Learned estimates of DFT results for materials that may not exist (not simulated directly)

ML-r²SCAN run on Mn2 Nb1 Rh4 Sb1 (I4_1/amd), (110) surface plane finished: workfunction = 4.3 eV
ML-r²SCAN run on Al2 Eu1 Si2 (P-3m1), (10-11) surface plane finished: workfunction = 3.2 eV
ML-r²SCAN run on Sr4As (Pm-3m), (210) surface finished: workfunction = 2.5 eV
ML-r²SCAN run on NaAg2Cd5 (Immm), (100) surface finished: workfunction = 3.7 eV
ML-r²SCAN run on YTiCo2Si2 (P21/m), (102) surface finished: workfunction = 3.7 eV
ML-r2SCAN+rVV10 run on Sc3 Si1 (P4_2/n), (123) surface plane finished: workfunction = 3.4 eV
ML-GGA-PBEsol run on Pt21 Rh1 Sr9 Zn7 (P-6), (11-21) surface plane finished: workfunction = 3.7 eV
ML-r²SCAN run on Y2KSe (P4/nmm), (001) surface finished: workfunction = 2.2 eV